Throughout this document, values are a machine-learned model's estimates of what the named functional would produce, not calculations or measurements. Some random noise has been added.

Within surrogate HSE06, the binding energy (energy cost of separating the pair) for neutral pair from neutral constituents for Nb on Ti's site next to interstitial Co in rutile TiO2 (P42/mnm) comes to -0.1 eV.
For the binding energy Eb (energy cost of separating the pair) for neutral pair from neutral constituents of Zr substituting for Y paired with the Nb interstitial in cubic Y₂O₃, surrogate HSE06 yields 0.7 eV.
Surrogate HSE06 E_b (neutral defects, positive means attraction) for the Cl–Zr complex (Cl_i–Zr_i) in CuAu-type InGaAs2 (alloy in an ordered configuration): 0.7 eV.
Note that the surrogate HSE06 E_bind (positive if bound) for neutral pair from neutral constituents for a Nb(Ga)-Si(O) pair in beta-gallium sesquioxide is about 1.0 eV.
The surrogate HSE06 prediction for the E_bind (positive means attraction) for neutral defects of the complex formed by beryllium incorporated on the zinc sublattice and titanium incorporated on the zinc sublattice (BeZn–TiZn) in zinc-blende ZnS (F-43m, #216) is 1.4 eV.
